{"compound": "AgO₆PSc₂", "space_group": "C2", "method": "ML-r2SCAN+rVV10", "hole effective mass [mₑ]": 5.6}
{"compound": "ordered Rb₂.₅Na₂.₅SnAs₁.₅P₁.₅", "space_group": "P4̄m2", "method": "ML-r2SCAN+rVV10", "hole effective mass [mₑ]": 1.40}
{"compound": "Al₁₉CrO₃₀", "space_group": "P1", "method": "ML-r2SCAN+U", "hole effective mass [mₑ]": 18.4}
{"compound": "C₃La₂N₆", "space_group": "C2/m", "method": "ML-r2SCAN+rVV10", "hole effective mass [mₑ]": 1.78}